## a-In$_{33}$P$_{67}$
ML-DFT-r2SCAN results
remark: a learned potential made the glass
static dielectric constant: 16.0